Output of a DFT surrogate for known or invented materials:

ML-r²SCAN+rVV10 predicts that magnesium (0001) (P6_3/mmc) with a silver (111) (Fm-3m) overlayer (remark: this method failed a lab check) has an ideal work of separation of 1.83 J m⁻².
ML-r²SCAN+rVV10 gives a single Ta ↔ Re site swap in Ta6Mn4ReTe2Au5 (Pm-3, #200) (charge: 0) an antisite pair formation energy (nearby sites) of 0.26 eV.
ML-HSE06+SOC predicts that In0.1875Al0.8125N/In0.0625Al0.9375N on GaN(0001) (remark: this method failed a lab check) has a band offset CBM(In0.0625Al0.9375N) − CBM(In0.1875Al0.8125N) of 0.70 eV.
ML-r²SCAN with HSE06's shift predicts that amorphous Hf72Zr15Si13 oxynitride with 21% N (remark: a learned potential made the glass; this method failed a lab check) has an estimated Tauc optical gap of 3.96 eV.
ML-DFT-HSE06 gives Ba substituting for K in cubic cesium potassium antimonide (remark: further charges may be stable) an ε(1+/0) − Ev of 1.78 eV.
ML-DFT-r2SCAN gives the neutral Al vacancy in Mn2Al3V7Au4 (I4mm, #107) (μ_Al at the Al-rich limit) a formation enthalpy of 1.97 eV.
ML-r²SCAN+rVV10 gives Bi(0001) on PtSi(011) (MnP structure) (remark: this method failed a lab check) an ideal work of separation of 0.93 J m⁻².
ML-r²SCAN+rVV10 gives RbPbCrCl6 (P312, #149) an estimated bandgap energy of 2.38 eV.